Estimates, from a fitted model

compound | ML-estimated melting point T_m [K]
KS3 = 560
Cu7CaKS2Cl9O8 = 720
BiCd2NbO6 = 1400
CeK3Br6 = 910
FeBi = 1100
Ta2GeO6 = 1700
La0.4Y0.6H3 = 1300
BrO (Aea2, #41) = 250
SnBa2 (Pnma, #62) = 1300